Estimated by a model fitted to DFT

Crystal & Theory & Remark & Work of separation [J/m²] \\
\hline
hexagonal TaB2(10-11) on tetragonal CuAu(110) & ML-r2SCAN+rVV10 & - & 2.67 \\
P63/mmc Zn(0001) on P4/mmm CuAu(110) & ML-r2SCAN+rVV10 & - & 2.25 \\
cubic TaC(100) on cubic Ge(100) & ML-r2SCAN+rVV10 & this method failed a lab check: work of separation & 1.39 \\
TiN(001)/Ti-terminated Ti2SnC(0001) interface & ML-r2SCAN+rVV10 & this method has passed no lab check, and failed one on pairs that react & 3.02 \\
R-3m YOF(0001) on R-3m Sb2Te3(0001) & ML-r2SCAN+rVV10 & - & 0.25 \\
AlB2-type YbSi2(11-20) on orthorhombic PtSi(011) & ML-r2SCAN+rVV10 & - & 1.89 \\
trigonal Sc2C(0001) on tetragonal WSi2(001) & ML-r2SCAN+rVV10 & - & 3.69 \\
cubic Co2MnSi(111) on tetragonal ZnGeAs2(110) & ML-r2SCAN+rVV10 & this method failed a lab check: work of separation & 2.68 \\
tetragonal Sr4P2O(001) on orthorhombic BaI2(100) & ML-r2SCAN+rVV10 & - & 0.3 \\
cubic ScSb(100) on cubic Mg3NF3(100) & ML-r2SCAN+rVV10 & this method failed a lab check: work of separation & 1.46 \\
Cmcm NiB(010) on Pm-3m ScAl3(100) & ML-r2SCAN+rVV10 & - & 3.64 \\
F-43m ZnSe(110) on Fm-3m Rb2S(110) & ML-r2SCAN+rVV10 & - & 0.62 \\
P-3m1 Ni2In3(01-11) on Pm-3m Na3OCl(110) & ML-r2SCAN+rVV10 & this method failed a lab check: work of separation & 0.95 \\
cubic HfC(100) on tetragonal Rb2CaH4(001) & ML-r2SCAN+rVV10 & this method failed a lab check: work of separation & 0.52 \\
orthorhombic PtGe(011) on hexagonal BeO(10-10) & ML-r2SCAN+rVV10 & this method failed a lab check: work of separation & 0.58 \\
hexagonal NbN(10-11) on cubic YB6(111) & ML-r2SCAN+rVV10 & - & 2.78 \\
hexagonal Y5Ge3(0001) on L10 NbIr(101) & ML-r2SCAN+rVV10 & - & 2.8 \\
monoclinic MoO2(100) on orthorhombic TlF(100) & ML-r2SCAN+rVV10 & this method failed a lab check: work of separation & 0.52 \\
tetragonal Hf3Si2(110) on rhombohedral AgScO2(0001) & ML-r2SCAN+rVV10 & this method failed a lab check: work of separation & 3.51 \\
TiN(001)/MoC(10−10) interface & ML-r2SCAN+rVV10 & this method has passed no lab check, and failed one on pairs that react & 2.3 \\
Pmc21 AlGaN2(100) [wurtzite (11-20)] on Fm-3m ZrO2(110) & ML-r2SCAN+rVV10 & - & 2.05 \\
AlB2-type YSi2(11-20) on rhombohedral RbNdO2(10-14) & ML-r2SCAN+rVV10 & this method failed a lab check: work of separation & 0.82 \\
hexagonal Be(0001) on orthorhombic YSi(010) & ML-r2SCAN+rVV10 & - & 2.25 \\
tetragonal Fe2B(101) on hexagonal NbN(10-11) & ML-r2SCAN+rVV10 & - & 3.94 \\
cubic TiIr3(110) on fcc Cu(110) & ML-r2SCAN+rVV10 & - & 4.03 \\
CsCl-type TlCl(100) on hexagonal GaN(11-20) & ML-r2SCAN+rVV10 & - & 0.48 \\
P-3m1 Nd2O2S(0001) on P-3m1 La2O2S(0001) & ML-r2SCAN+rVV10 & - & 2.01 \\
Pd(111) on B-ended MgB2(0001) (aluminium diboride structure) & ML-r2SCAN+rVV10 & this method has passed no lab check, and failed one on pairs that react & 4.36 \\
trigonal Sb2Te(0001) on rhombohedral RbHoO2(10-14) & ML-r2SCAN+rVV10 & this method failed a lab check: work of separation & 0.34 \\
Fm-3m CaF2(111) on Fm-3m NaH(100) & ML-r2SCAN+rVV10 & - & 0.43 \\
monoclinic Ni3Sn4(001) on cubic TmAu(110) & ML-r2SCAN+rVV10 & - & 2.34 \\
Pnma SrRuO3(100) on Fm-3m Al(100) & ML-r2SCAN+rVV10 & - & 2.29 \\